{"formula": "Al2AuMg3", "sg": "P4/mmm, #123", "xc": "ML-DFT (r2SCAN)", "remark": "probably metallic, and in good metals electrons carry most of the heat", "minimum lattice contribution to the thermal conductivity [W/(m·K)]": 0.71}
{"formula": "Mn4YLu5", "sg": "P4/mmm, #123", "xc": "ML-DFT (r2SCAN)", "remark": "probably metallic, and in good metals electrons carry most of the heat", "minimum lattice contribution to the thermal conductivity [W/(m·K)]": 0.51}
{"formula": "BeSeO3·H2O", "sg": "P212121", "xc": "ML-DFT (r2SCAN)", "minimum lattice contribution to the thermal conductivity [W/(m·K)]": 1.2}
{"formula": "CaSbP", "sg": "Cc, #9", "xc": "ML-DFT (r2SCAN)", "minimum lattice contribution to the thermal conductivity [W/(m·K)]": 0.63}
{"formula": "GaNbTiHf", "sg": "P4mm, #99", "xc": "ML-DFT (r2SCAN)", "remark": "probably metallic, and in good metals electrons carry most of the heat", "minimum lattice contribution to the thermal conductivity [W/(m·K)]": 0.74}
{"formula": "Zn4SrGe2", "sg": "P4_2/mnm, #136", "xc": "ML-DFT (r2SCAN)", "remark": "probably metallic, and in good metals electrons carry most of the heat", "minimum lattice contribution to the thermal conductivity [W/(m·K)]": 0.70}
{"formula": "RhMgBi2O6", "sg": "P2_1/c, #14", "xc": "ML-DFT (r2SCAN)", "remark": "probably metallic, and in good metals electrons carry most of the heat", "minimum lattice contribution to the thermal conductivity [W/(m·K)]": 1.1}
{"formula": "Ga2IrNi", "sg": "R3m, #160", "xc": "ML-DFT (r2SCAN)", "remark": "probably metallic, and in good metals electrons carry most of the heat", "minimum lattice contribution to the thermal conductivity [W/(m·K)]": 0.9}
{"formula": "Ga15In3Nd4N14", "sg": "C2/m, #12", "xc": "ML-DFT (r2SCAN)", "remark": "probably metallic, and in good metals electrons carry most of the heat", "minimum lattice contribution to the thermal conductivity [W/(m·K)]": 1.1}
{"formula": "WIrSc3MgO10", "sg": "P1, #1", "xc": "ML-r²SCAN+U", "minimum lattice contribution to the thermal conductivity [W/(m·K)]": 1.5}
{"formula": "Au8GaZn6Mg7La3", "sg": "C2, #5", "xc": "ML-DFT (r2SCAN)", "remark": "probably metallic, and in good metals electrons carry most of the heat", "minimum lattice contribution to the thermal conductivity [W/(m·K)]": 0.54}
{"formula": "Al2Nb2YCa", "sg": "P-3m1, #164", "xc": "ML-DFT (r2SCAN)", "remark": "probably metallic, and in good metals electrons carry most of the heat", "minimum lattice contribution to the thermal conductivity [W/(m·K)]": 0.79}
{"formula": "In2YSr", "sg": "P4/nbm, #125", "xc": "ML-DFT (r2SCAN)", "remark": "probably metallic, and in good metals electrons carry most of the heat", "minimum lattice contribution to the thermal conductivity [W/(m·K)]": 0.43}
{"formula": "Ga6Zr10B", "sg": "P-31m, #162", "xc": "ML-DFT (r2SCAN)", "remark": "probably metallic, and in good metals electrons carry most of the heat", "minimum lattice contribution to the thermal conductivity [W/(m·K)]": 0.9}
{"formula": "Mo4Ta3Ti2", "sg": "P-3m1, #164", "xc": "ML-DFT (r2SCAN)", "remark": "probably metallic, and in good metals electrons carry most of the heat", "minimum lattice contribution to the thermal conductivity [W/(m·K)]": 0.80}
{"formula": "Na2CAl", "sg": "P6_3/mmc, #194", "xc": "ML-DFT (r2SCAN)", "remark": "probably metallic, and in good metals electrons carry most of the heat", "minimum lattice contribution to the thermal conductivity [W/(m·K)]": 0.76}
{"formula": "FeHf5", "sg": "C2/m, #12", "xc": "ML-DFT (r2SCAN)", "remark": "probably metallic, and in good metals electrons carry most of the heat", "minimum lattice contribution to the thermal conductivity [W/(m·K)]": 0.59}
{"formula": "LaLiGe", "sg": "P-62m, #189", "xc": "ML-DFT (r2SCAN)", "remark": "probably metallic, and in good metals electrons carry most of the heat", "minimum lattice contribution to the thermal conductivity [W/(m·K)]": 0.65}
{"formula": "La5CSe4", "sg": "I4, #79", "xc": "ML-DFT (r2SCAN)", "remark": "probably metallic, and in good metals electrons carry most of the heat", "minimum lattice contribution to the thermal conductivity [W/(m·K)]": 0.58}
{"formula": "GaAg3Sc", "sg": "Cm, #8", "xc": "ML-DFT (r2SCAN)", "remark": "probably metallic, and in good metals electrons carry most of the heat", "minimum lattice contribution to the thermal conductivity [W/(m·K)]": 0.62}
{"formula": "La6YCuSi2Ag", "sg": "R-3m", "xc": "ML-DFT (r2SCAN)", "remark": "probably metallic, and in good metals electrons carry most of the heat", "minimum lattice contribution to the thermal conductivity [W/(m·K)]": 0.40}
{"formula": "Sr3La15Cu12Ir", "sg": "P4332", "xc": "ML-DFT (r2SCAN)", "remark": "probably metallic, and in good metals electrons carry most of the heat", "minimum lattice contribution to the thermal conductivity [W/(m·K)]": 0.37}
{"formula": "ytterbium oxysulfide (Yb2O2S)", "sg": "P-3m1, #164", "xc": "ML-DFT (r2SCAN)", "minimum lattice contribution to the thermal conductivity [W/(m·K)]": 0.9}
{"formula": "BeSr2Ba2O5", "sg": "P2_12_12_1, #19", "xc": "ML-DFT (r2SCAN)", "minimum lattice contribution to the thermal conductivity [W/(m·K)]": 0.9}
{"formula": "YbEr2S4", "sg": "Pnma, #62", "xc": "ML-DFT (r2SCAN)", "remark": "probably metallic, and in good metals electrons carry most of the heat", "minimum lattice contribution to the thermal conductivity [W/(m·K)]": 0.63}
{"formula": "SiSc8", "sg": "I4/mmm, #139", "xc": "ML-DFT (r2SCAN)", "remark": "probably metallic, and in good metals electrons carry most of the heat", "minimum lattice contribution to the thermal conductivity [W/(m·K)]": 0.8}
{"formula": "AgBSe2O8", "sg": "P4/ncc, #130", "xc": "ML-DFT (r2SCAN)", "minimum lattice contribution to the thermal conductivity [W/(m·K)]": 0.75}
{"formula": "Rh6CuGa4InSc4", "sg": "I4/mmm, #139", "xc": "ML-DFT (r2SCAN)", "remark": "probably metallic, and in good metals electrons carry most of the heat", "minimum lattice contribution to the thermal conductivity [W/(m·K)]": 1.0}
{"formula": "SnIn2Pt3Ca3", "sg": "Amm2, #38", "xc": "ML-DFT (r2SCAN)", "remark": "probably metallic, and in good metals electrons carry most of the heat", "minimum lattice contribution to the thermal conductivity [W/(m·K)]": 0.52}
{"formula": "Sr2Au3Ga4Ge2", "sg": "Cmmm", "xc": "ML-DFT (r2SCAN)", "remark": "probably metallic, and in good metals electrons carry most of the heat", "minimum lattice contribution to the thermal conductivity [W/(m·K)]": 0.53}
{"formula": "C12H22Cu5O14", "sg": "P-1, #2", "xc": "ML-r²SCAN+rVV10", "minimum lattice contribution to the thermal conductivity [W/(m·K)]": 1.1}
{"formula": "BaLiRbP2O7", "sg": "P2_1/c, #14", "xc": "ML-DFT (r2SCAN)", "minimum lattice contribution to the thermal conductivity [W/(m·K)]": 0.9}